ML estimates for known or invented materials (not simulated directly).

Task: estimate the ML-r2SCAN, quasi-harmonic to first order result for orthorhombic B2ErNi5 (Immm).
Answer: mean linear thermal expansion coefficient at 300 K from r2SCAN 10.0 ×10⁻⁶ K⁻¹

Task: estimate the ML-r2SCAN, quasi-harmonic to first order result for rhombohedral Ir4La3RuSc2Si3 (R-3m).
Answer: mean linear thermal expansion coefficient at 300 K from r2SCAN 8.3 ×10⁻⁶ K⁻¹

Q: What does ML-r2SCAN, quasi-harmonic to first order give for orthorhombic B2DyFe5 (Immm)?
A: The mean linear thermal expansion coefficient at 300 K from r2SCAN is 8.8 ×10⁻⁶ K⁻¹.

Task: estimate the ML-r2SCAN, quasi-harmonic to first order result for Ba2NbNiC8 (Pmm2).
Answer: mean linear thermal expansion coefficient at 300 K from r2SCAN 8.0 ×10⁻⁶ K⁻¹

Task: estimate the ML-r2SCAN, quasi-harmonic to first order result for tetragonal CaGa2NiRh (I-4m2).
Answer: mean linear thermal expansion coefficient at 300 K from r2SCAN 12.4 ×10⁻⁶ K⁻¹

Q: What does ML-r2SCAN+rVV10 give for orthorhombic As4Dy3Lu2Se9 (Cmc2_1)?
A: The orientation-averaged linear expansion coefficient α(300 K) is 11.5 ×10⁻⁶ K⁻¹.

Task: estimate the ML-r2SCAN, quasi-harmonic to first order result for SmHoO3 (Pnma).
Answer: mean linear thermal expansion coefficient at 300 K from r2SCAN 8.2 ×10⁻⁶ K⁻¹

Q: What does ML-r2SCAN, quasi-harmonic to first order give for cubic BaCrCuGa (F-43m)?
A: The mean linear thermal expansion coefficient at 300 K from r2SCAN is 20.8 ×10⁻⁶ K⁻¹.

Task: estimate the ML-r2SCAN, quasi-harmonic to first order result for orthorhombic BCo6 (Cmcm).
Answer: mean linear thermal expansion coefficient at 300 K from r2SCAN 11.6 ×10⁻⁶ K⁻¹

Task: estimate the ML-r2SCAN, quasi-harmonic to first order result for monoclinic AcGe3La5N6P4 (C2/m).
Answer: mean linear thermal expansion coefficient at 300 K from r2SCAN 8.7 ×10⁻⁶ K⁻¹

Q: What does ML-r2SCAN meta-GGA give for VSe (P63/mmc)?
A: The orientation-averaged linear expansion coefficient α(300 K) is 10.9 ×10⁻⁶ K⁻¹.

Task: estimate the ML-r2SCAN meta-GGA result for Dy2MoO6 (C2/c).
Answer: orientation-averaged linear expansion coefficient α(300 K) 9.5 ×10⁻⁶ K⁻¹

Q: What does ML-r2SCAN meta-GGA give for orthorhombic H24C23N12 (Iba2)?
A: The orientation-averaged linear expansion coefficient α(300 K) is 22.8 ×10⁻⁶ K⁻¹.

Q: What does ML-r2SCAN, quasi-harmonic to first order give for monoclinic Cd3Ce4O32P8Sr (Cm)?
A: The mean linear thermal expansion coefficient at 300 K from r2SCAN is 6.3 ×10⁻⁶ K⁻¹.

Q: What does ML-r2SCAN, quasi-harmonic to first order give for orthorhombic CoPdTe (Pnma)?
A: The mean linear thermal expansion coefficient at 300 K from r2SCAN is 16.7 ×10⁻⁶ K⁻¹.

Task: estimate the ML-r2SCAN+rVV10 result for monoclinic O4Si3Te2 (Pc).
Answer: orientation-averaged linear expansion coefficient α(300 K) 9.3 ×10⁻⁶ K⁻¹

Task: estimate the ML-r2SCAN meta-GGA result for Pd9Si2 (Pnma).
Answer: orientation-averaged linear expansion coefficient α(300 K) 12.2 ×10⁻⁶ K⁻¹

Task: estimate the ML-r2SCAN, quasi-harmonic to first order result for ZrTi3O8 (Immm).
Answer: mean linear thermal expansion coefficient at 300 K from r2SCAN 9.0 ×10⁻⁶ K⁻¹

Task: estimate the ML-r2SCAN, quasi-harmonic to first order result for monoclinic In3Se4 (C2/m).
Answer: mean linear thermal expansion coefficient at 300 K from r2SCAN 17.6 ×10⁻⁶ K⁻¹

Q: What does ML-r2SCAN meta-GGA give for tetragonal Au2InRh (I-4m2)?
A: The orientation-averaged linear expansion coefficient α(300 K) is 14.5 ×10⁻⁶ K⁻¹.

Task: estimate the ML-r2SCAN+U result for monoclinic As2CaMnO6 (C2/c).
Answer: orientation-averaged linear expansion coefficient α(300 K) 11.1 ×10⁻⁶ K⁻¹

Task: estimate the ML-r2SCAN, quasi-harmonic to first order result for monoclinic Ag2S3Zr (C2/m).
Answer: mean linear thermal expansion coefficient at 300 K from r2SCAN 14.5 ×10⁻⁶ K⁻¹

Task: estimate the ML-r2SCAN meta-GGA result for monoclinic ordered Ba0.6Sr0.4NaBP2 (P2_1).
Answer: orientation-averaged linear expansion coefficient α(300 K) 17.9 ×10⁻⁶ K⁻¹

Task: estimate the ML-r2SCAN meta-GGA result for cubic Al3Ni20P6 (Fm-3m).
Answer: orientation-averaged linear expansion coefficient α(300 K) 12.1 ×10⁻⁶ K⁻¹